# A fitted model's guesses for materials that may not exist (not first-principles results)

crystal & space group & system & theory & remark & result \\
\hline
ScNiCuBi5 & Imm2 & - & ML-DFT-r2SCAN & - & ω$_{p}$ 3.90 eV \\
Ca$_{2}$Ni$_{3}$Zn & Cm & - & ML-DFT-r2SCAN & - & bulk modulus 81 GPa \\
InAlAs$_{2}$(001)/ScGe interface & - & - & ML-r²SCAN with HSE06 band edges & this method failed a lab check & n-type barrier height 0.31 eV \\
Y$_{2}$ZrN$_{2}$ & Immm & - & ML-DFT-r2SCAN & - & estimated energy gap 0.00 eV \\
Cu4HfS4 & I-42m & temperature: 300 & ML-r²SCAN+rVV10 & - & average lattice thermal conductivity κ$_{L}$ at 300 K without isotope scattering (Boltzmann transport equation, r2SCAN) 2.21 W/m·K \\
Mo & Im-3m & dilute Rh solute & ML-DFT-r2SCAN & - & enthalpy of dissolution of the solute from its elemental form 0.60 eV \\
In$_{2}$AsP–amorphous GaNbO$_{4}$ interface & - & - & ML-r²SCAN with hybrid band edges & a learned potential made the glass; this method failed a lab check & conduction band offset (CBO, GaNbO$_{4}$ minus In$_{2}$AsP) 1.96 eV \\
Ti5AlSb3 & Pnma & - & ML-DFT-r2SCAN & - & bulk modulus 109 GPa \\
Sr$_{2}$TiO$_{4}$(001) [I4/mmm] with an YSb(100) [Fm$\bar{3}$m] overlayer & - & - & ML-r²SCAN+rVV10 & this method failed a lab check & W$_{sep}$ 0.83 J/m2 \\
InGaAs (In fraction 0.125)–InGaP (In fraction 0.1875) heterointerface, pseudomorphic on GaAs(001) & - & - & ML-HSE06+SOC & this method failed a lab check & valence-band edge of In$_{0.125}$Ga$_{0.875}$As above that of In$_{0.1875}$Ga$_{0.8125}$P 0.41 eV \\
TiBi & P6$_{3}$/mmc & point defect Vac$_\text{Bi}^{×}$, Bi-rich & ML-DFT-r2SCAN & - & E$_{f}$ 3.21 eV \\
Ba$_{2}$ZnO$_{3}$(001) [C2/c] covered by Gd$_{2}$Sn$_{2}$O$_{7}$(110) [Fd$\bar{3}$m], lattice match 2 & - & - & ML-r²SCAN+rVV10 with HSE06 band edges & 4f levels left out & valence-band edge of Gd$_{2}$Sn$_{2}$O$_{7}$ above that of Ba$_{2}$ZnO$_{3}$ -0.89 eV \\
Cs$_{2}$Ag$_{2}$ZrS$_{4}$ & C222 & (110) surface plane & ML-r²SCAN+rVV10 & - & E$_{vac}$ − E$_{VBM}$ 4.05 eV \\
a-Si$_{0.65}$Zr$_{0.17}$Hf$_{0.18}$O$_{2}$ & - & - & ML-r²SCAN with HSE06's shift & a learned potential made the glass; this method failed a lab check & estimated optical band gap (Tauc) 5.88 eV \\
Os4GeSi3 & P21 & - & ML-DFT-r2SCAN & - & conduction-band effective mass 1.85 m_0 \\
a-Te$_{0.47}$La$_{0.37}$W$_{0.16}$O$_{1.975}$ & - & - & ML-r²SCAN+rVV10 & a learned potential made the glass & formation energy per atom (E$_{form}$) -2.28 eV/atom \\
MgMnGe & F$\bar{4}$3m & - & ML-DFT-r2SCAN & - & rigidity modulus 42.8 GPa \\
SrZr$_{4}$Co$_{2}$Ge$_{2}$P$_{2}$ & I4/mmm & - & ML-DFT-r2SCAN & - & electron-phonon resistivity at 300 K 57 μΩ·cm \\
CsUH$_{2}$Cl$_{8}$ & P$\bar{1}$ & - & ML-r²SCAN+rVV10 & - & conduction-band effective mass 18.9 m_0 \\
LiBaB3S6 & P1 & - & ML-r²SCAN+rVV10 & without LO-TO splitting & maximum zone-center phonon frequency (no LO-TO splitting) 964 1/cm \\
TiTa$_{4}$Fe$_{8}$ & Cmc2$_{1}$ & - & ML-DFT-r2SCAN & - & ω$_{p}$ 2.40 eV \\
La$_{2}$Co & C2/m & (111) surface plane & ML-r²SCAN+rVV10 & - & surface energy per unit area 0.75 J/m2 \\
fcc gold & - & dilute solid solution of palladium & ML-DFT-r2SCAN & - & enthalpy of dissolution of the solute from its elemental form -0.25 eV \\
LaEuAl$_{2}$O$_{6}$ & R32 & temperature: 300 & ML-DFT-r2SCAN & - & average lattice thermal conductivity κ$_{L}$ at 300 K without isotope scattering (Boltzmann transport equation, r2SCAN) 5.7 W/m·K \\
a-Ta$_{0.63}$Ti$_{0.26}$Ba$_{0.11}$O$_{2.205}$ & - & - & ML-r²SCAN with HSE06's shift & a learned potential made the glass; this method failed a lab check & estimated optical band gap (Tauc) 4.39 eV \\
ZrSiO$_{4}$(101) (zircon structure)/Hf(0001) interface & - & - & ML-r²SCAN+rVV10 with HSE06 band edges & - & n-type barrier height 1.84 eV \\
body-centered cubic rhodium & - & dilute solid solution of phosphorus & ML-DFT-r2SCAN & - & enthalpy of dissolution of the solute from its elemental form -0.72 eV \\
scandium nitride (ScN) & Fm$\bar{3}$m & point defect Li$_\text{i}$ & ML-r²SCAN with HSE06 band edges & further charges may be stable & donor level (1+/0) above E$_{v}$ 0.91 eV \\
Li6Ge10B7Ir6Pd7 & Pmmm & - & ML-DFT-PBEsol & - & bulk modulus 158 GPa \\
amorphous As34Y34Sr32 oxide & - & - & an ML model of a learned potential & - & mass per unit volume 4.49 g/cc \\
rhodium diphosphide (RhP$_{2}$) & Pnnm & - & ML-DFT-r2SCAN & - & bulk modulus 182 GPa \\
Gd$_{9}$Lu$_{3}$Sb$_{4}$S$_{24}$ & Pmm2 & - & ML-DFT-HSE06 & - & estimated energy gap 1.51 eV \\